Estimates for ideal, clean interfaces

Compound & Functional & Remark & Work of separation W_sep [J m⁻²] \\
\hline
cubic LaSe(100)/orthorhombic CaBr2(010) & ML-predicted r²SCAN+rVV10 & this method failed a lab check: work of separation & 0.54 \\
P21/m Ir4Si5(001) on Pm-3m TlCl(110) & ML-predicted r²SCAN+rVV10 & this method failed a lab check: work of separation & 0.94 \\
orthorhombic CaCl2(010)/tetragonal PrOCl(001) & ML-predicted r²SCAN+rVV10 & - & 0.49 \\
trigonal SiTe2(0001)/monoclinic TaS3(10-1) & ML-predicted r²SCAN+rVV10 & - & 0.22 \\
P63/mmc Ti(10-10) on P63/m Si3N4(10-10) & ML-predicted r²SCAN+rVV10 & this method failed a lab check: work of separation & 4.06 \\
cubic Mo3Ga(100)/hexagonal YGa2(0001) & ML-predicted r²SCAN+rVV10 & - & 3.38 \\
orthorhombic Rb2ZnCl4(010)/cubic KBr(110) & ML-predicted r²SCAN+rVV10 & - & 0.28 \\
orthorhombic NiGe(001)/cubic LaMg(100) & ML-predicted r²SCAN+rVV10 & - & 2.9 \\